Estimates from a network trained on simulations for materials that may not exist (not calculations)

InAlP2 (P-4m2), Ge on In's site, in the growth that favours it most by ML-r2SCAN with HSE06 band edges (remark: further charges may be stable) => formation energy for E$_F$ in the middle of the band gap 0.3 eV
amorphous 64WO$_3$·36SrO by ML-r2SCAN (remark: a learned potential made the glass) => static dielectric constant 10
KFe$_3$(SeO$_3$)$_2$F$_6$ (R$\bar{3}$) by ML-r2SCAN => incompressibility 38 GPa
Mg$_3$Tc electrode on amorphous HfSiO$_4$ by ML-r2SCAN (remark: a learned potential made the glass) => unrelaxed work of separation 1.4 J/m²
Al$_3$Sr electrode on amorphous Al$_2$O$_3$ by ML-r2SCAN (remark: a learned potential made the glass; this method failed a lab check) => WF_eff 3.4 eV
HZrC (C2/m) by ML-r2SCAN => predicted energy gap 0.0 eV
ZnInBO$_4$ (R3m), neutral O-site vacancy, μ_O at the O-rich limit by ML-r2SCAN => defect formation energy 4.7 eV
single-layer WSSe (Se side down) in contact with Tl(0001) by ML-r2SCAN+rVV10 with HSE06 band edges (remark: this method failed a lab check) => φ$_{Bn}$ 0.5 eV
NaGaSe$_2$ (001) (C2/c) by ML-r2SCAN+rVV10 => ionisation energy 5.5 eV
LaPd2Te2 (Pnma) by ML-r2SCAN+rVV10 => ΔH$_f$ -1.0 eV per atom
Rb$_4$As$_2$HgO$_4$ (P$\bar{6}$) by ML-r2SCAN+U => ΔH$_f$ -1.4 eV per atom
PaCrTc$_2$ (110) (Fm$\bar{3}$m) by ML-r2SCAN+rVV10 => WF 3.9 eV